A fitted model's guesses for materials that may not exist:

Calculations on amorphous Ge93Ni7 oxide with ML-r2SCAN+rVV10 (remark: a learned potential made the glass) yield a formation energy of -1.7 eV per atom.
Calculations on amorphous boron hafnium germanium oxide (Hf/(B+Hf+Ge) = 0.28, Ge/(B+Hf+Ge) = 0.21) with ML-r2SCAN+rVV10 (remark: a learned potential made the glass) yield a formation energy of -2.7 eV per atom.
With ML-r2SCAN+rVV10, we obtain for amorphous silicon yttrium calcium oxide (Y/(Si+Y+Ca) = 0.2, Ca/(Si+Y+Ca) = 0.13) (remark: a learned potential made the glass) a formation energy of -3.2 eV per atom.
Calculations on Ni-Zn amorphous alloy (21 at.% Zn, balance Ni) with ML-DFT-r2SCAN (remark: a learned potential made the glass) yield a formation energy of 0.0 eV per atom.
Calculations on amorphous Co76B8Si16 with ML-DFT-r2SCAN (remark: a learned potential made the glass) yield a formation energy of 0.0 eV per atom.
With ML-r2SCAN+rVV10, we obtain for amorphous In49Al22Zn19Sn10 oxide (remark: a learned potential made the glass) a formation energy of -2.1 eV per atom.
Calculations on a-Ni-N (27 at.% N, balance Ni) with ML-DFT-r2SCAN (remark: a learned potential made the glass) yield a formation energy of 0.2 eV per atom.
Calculations on amorphous Si60La35Fe5 oxide with ML-r2SCAN+rVV10 (remark: a learned potential made the glass) yield a formation energy of -3.3 eV per atom.
With ML-r2SCAN+rVV10, we obtain for amorphous Sn42In24Zn17Ga17 oxide (remark: a learned potential made the glass) a formation energy of -1.8 eV per atom.
Calculations on amorphous Hf80Si20 oxynitride with 5% N with ML-r2SCAN+rVV10 (remark: a learned potential made the glass) yield a formation energy of -3.5 eV per atom.
With ML-r2SCAN+rVV10, we obtain for amorphous aluminum indium zirconium oxide (In/(Al+In+Zr) = 0.22, Zr/(Al+In+Zr) = 0.21) (remark: a learned potential made the glass) a formation energy of -3.0 eV per atom.
With ML-r2SCAN+rVV10, we obtain for amorphous titanium strontium zirconium oxide (Ti0.81Sr0.1Zr0.09O1.9) (remark: a learned potential made the glass) a formation energy of -3.4 eV per atom.